Estimates from a network trained on simulations (not simulated directly).

Calculations on Y6Pd6PtAu7 in Pmmn, No. 59 with ML-r2SCAN meta-GGA yield a mean sound velocity vm of 2.04 km/s.
With ML-r2SCAN meta-GGA, we obtain for BaSn5Ge2 in Amm2, No. 38 a mean sound velocity vm of 2.06 km/s.
With ML-r2SCAN+rVV10, we obtain for Ba8Y4Al4Te15Se5 in Cmc21 a mean sound velocity vm of 2.17 km/s.
With ML-r2SCAN meta-GGA, we obtain for Sc2VN in P-3, No. 147 a mean sound velocity vm of 4.35 km/s.
With ML-r2SCAN+rVV10, we obtain for Ag3NbS4 in P-43m, No. 215 a mean sound velocity vm of 1.80 km/s.
Calculations on CrGa2SnS4 in P-3m1, No. 164 with ML-r2SCAN meta-GGA yield a mean sound velocity vm of 2.51 km/s.
With ML-r2SCAN+rVV10, we obtain for Zn2NiPtS4 in P42nm a mean sound velocity vm of 2.44 km/s.
With ML-r2SCAN meta-GGA, we obtain for Cs4In3Ni16Ge9 in P-3m1 a mean sound velocity vm of 2.05 km/s.
Calculations on antiperovskite Ti3TlC with ML-r2SCAN meta-GGA yield a mean sound velocity vm of 3.82 km/s.
Calculations on C11H10Cu2Br2N2S in P-1, No. 2 with ML-r2SCAN+rVV10 yield a mean sound velocity vm of 1.84 km/s.
With ML-r2SCAN meta-GGA, we obtain for Au6GaSb2 in C2/m, No. 12 a mean sound velocity vm of 1.25 km/s.
Calculations on ScTi3Nb2Co18 in Fm-3m, No. 225 with ML-r2SCAN meta-GGA yield a mean sound velocity vm of 3.51 km/s.
With ML-r2SCAN meta-GGA, we obtain for Sc5Ag6 in Immm, No. 71 a mean sound velocity vm of 2.35 km/s.
With ML-r2SCAN meta-GGA, we obtain for LaTi3Pt4 in P4/mmm, No. 123 a mean sound velocity vm of 2.20 km/s.
With ML-r2SCAN meta-GGA, we obtain for NdSc11Al7Ge15 in C2/m, No. 12 a mean sound velocity vm of 3.84 km/s.
With ML-r2SCAN meta-GGA, we obtain for Sr2Cu3InGa4 in P-4m2, No. 115 a mean sound velocity vm of 2.62 km/s.
Calculations on TiNiPdZn in I-4m2, No. 119 with ML-r2SCAN meta-GGA yield a mean sound velocity vm of 2.91 km/s.
Calculations on Sr2TaPt4O9 in P4/mmm, No. 123 with ML-r2SCAN meta-GGA yield a mean sound velocity vm of 2.66 km/s.
Calculations on Ba4Sr8Mg3Ni9 in C2 with ML-r2SCAN meta-GGA yield a mean sound velocity vm of 1.85 km/s.
With ML-r2SCAN meta-GGA, we obtain for Sc4AsC2Sb in P-6m2, No. 187 a mean sound velocity vm of 4.03 km/s.
Calculations on Ba6Te2Se3O in Cmm2, No. 35 with ML-r2SCAN+rVV10 yield a mean sound velocity vm of 2.14 km/s.
With ML-r2SCAN+rVV10, we obtain for CoVPo2 in P-4m2, No. 115 a mean sound velocity vm of 1.54 km/s.
With ML-r2SCAN meta-GGA, we obtain for Mn2Al2Ni2GaSi in P4mm a mean sound velocity vm of 3.77 km/s.
Calculations on Rh5PtAl6 in Cmmm, No. 65 with ML-r2SCAN meta-GGA yield a mean sound velocity vm of 3.52 km/s.
With ML-r2SCAN meta-GGA, we obtain for V2MoRh9 in P4/mmm, No. 123 a mean sound velocity vm of 4.24 km/s.
Calculations on ScAu2SiB in I4mm, No. 107 with ML-r2SCAN meta-GGA yield a mean sound velocity vm of 2.43 km/s.
Calculations on V6AuGe in Pm-3, No. 200 with ML-r2SCAN meta-GGA yield a mean sound velocity vm of 3.54 km/s.
With ML-r2SCAN meta-GGA, we obtain for AmScAg3BF14 in P4/mmm a mean sound velocity vm of 2.08 km/s.
Calculations on Mn3MgAl4 in Pmmm, No. 47 with ML-r2SCAN meta-GGA yield a mean sound velocity vm of 4.50 km/s.
With ML-r2SCAN+rVV10, we obtain for silver gallium ditelluride (AgGaTe2) in I-42d, No. 122 a mean sound velocity vm of 1.92 km/s.
With ML-r2SCAN+rVV10, we obtain for SrY2Te4 in Pnma a mean sound velocity vm of 2.27 km/s.
With ML-r2SCAN meta-GGA, we obtain for LuScNb6O18 in P21/m, No. 11 a mean sound velocity vm of 3.98 km/s.